Rough figures, taken from calculations and perturbed at random.

The table lists the approximate HSE06 with spin–orbit coupling valence band offset (first layer relative to the second layer) for the Ge0.34375Si0.65625/Si interface, (001) orientation, at the in-plane lattice constant of Si as 0.26 eV.
Approximate r2SCAN+rVV10 | the Ir(111)/ML ZrS3 junction (remark: the sheet didn't stay whole) | unrelaxed work of adhesion | 1.91 J/m2
The acceptor level (-/0) above Ev for the Cd_Ga defect in wurtzite gallium nitride (P63mc), according to approximate r2SCAN, is about 0.19 eV.
System: Si_Zr–F_i in monoclinic zirconia (remark: Si_Zr–F_i can rearrange into a lower defect; the host may rearrange around Si_Zr–F_i(+2); F_i(+1) can rearrange into a lower defect; F_i can rearrange into a lower defect); functional: approximate r2SCAN; binding energy of the complex for Si_Zr^{•} + F_i^{•} ⇌ (Si_Zr-F_i)^{••} (energy cost of separating the pair): about -0.14 eV.
For Cl_O–Ge_Al in corundum (alumina), the approximate r2SCAN minimum computed energy of the pair at 4.33 Å relative to the pair at its shortest separation (total charge +2) is -0.35 eV.
For orthorhombic GeS(100) deposited on X1-La2SiO5(010), the separation work expected from approximate r2SCAN+rVV10 is about 0.8 J/m2.
Question: For C on O's site next to La on Hf's site in monoclinic HfO2 (P21/c), what is the double acceptor level (2-/-) above Ev in approximate PBE0? Answer: 4.3 eV.
The approximate r2SCAN prediction for the E_f^vac of Sn migration by the vacancy mechanism in Ag (Fm-3m, fcc, on Ag's site, paired with a vacancy of Ag) is about 0.37 eV.
